Machine-learning estimates, not calculations

Calculations on trigonal CaCd2Sb2 (0001) covered by orthorhombic MoGe2 (001) with ML-predicted r2SCAN+rVV10 (remark: this method failed a lab check: work of separation) yield an ideal work of separation (W_sep) of 1.56 J/m^2. With ML-predicted r2SCAN+rVV10, we obtain for trigonal Ag2F (10-10) covered by tetragonal CuAu (101) an ideal work of separation (W_sep) of 1.57 J/m^2. With ML-predicted r2SCAN+rVV10, we obtain for R-3m Bi4Se3(0001) on R-3m Bi3Se4(0001) an ideal work of separation (W_sep) of 0.39 J/m^2. Calculations on P4/mbm KAlF4(001) on P42/mnm MnF2(100) with ML-predicted r2SCAN+rVV10 yield an ideal work of separation (W_sep) of 0.21 J/m^2. With ML-predicted r2SCAN+rVV10, we obtain for orthorhombic Rb2PtS2 (011) covered by hexagonal Mg (0001) (remark: this method failed a lab check: work of separation) an ideal work of separation (W_sep) of 0.35 J/m^2. Calculations on cubic Ir2P (111) covered by tetragonal YB4 (100) with ML-predicted r2SCAN+rVV10 yield an ideal work of separation (W_sep) of 3.36 J/m^2. Calculations on orthorhombic Y3Ge4 (001) covered by cubic ThP (100) with ML-predicted r2SCAN+rVV10 yield an ideal work of separation (W_sep) of 1.34 J/m^2. Calculations on tetragonal GeO2 (100) covered by rhombohedral RbLuO2 (0001) with ML-predicted r2SCAN+rVV10 yield an ideal work of separation (W_sep) of 0.56 J/m^2. With ML-predicted r2SCAN+rVV10, we obtain for tetragonal HfH2 (101) covered by orthorhombic PtSi (101) an ideal work of separation (W_sep) of 2.68 J/m^2. With ML-predicted r2SCAN+rVV10, we obtain for Pm-3m LuMg(110) on I-42d ZnGeP2(110) (remark: this method failed a lab check: work of separation) an ideal work of separation (W_sep) of 2.71 J/m^2. With ML-predicted r2SCAN+rVV10, we obtain for cubic Fe (110) covered by TiSi2 (010) [Fddd] an ideal work of separation (W_sep) of 3.81 J/m^2. With ML-predicted r2SCAN+rVV10, we obtain for I41/a CaZnF4(001) on Pnma NaMgF3(010) an ideal work of separation (W_sep) of 1.31 J/m^2. With ML-predicted r2SCAN+rVV10, we obtain for rhombohedral RbDyO2 (10-11) covered by tetragonal In (101) (remark: this method failed a lab check: work of separation) an ideal work of separation (W_sep) of 0.46 J/m^2. With ML-predicted r2SCAN+rVV10, we obtain for cubic BeS (100) covered by tetragonal Ti5Si4 (001) (remark: this method failed a lab check: work of separation) an ideal work of separation (W_sep) of 2.23 J/m^2. With ML-predicted r2SCAN+rVV10, we obtain for trigonal Nd2O2Se (0001) covered by cubic V3Ge (111) (remark: this method failed a lab check: work of separation) an ideal work of separation (W_sep) of 2.49 J/m^2. With ML-predicted r2SCAN+rVV10, we obtain for orthorhombic CaNb2O6 (010) covered by W (110) [Im-3m] (remark: this method failed a lab check: work of separation) an ideal work of separation (W_sep) of 1.86 J/m^2.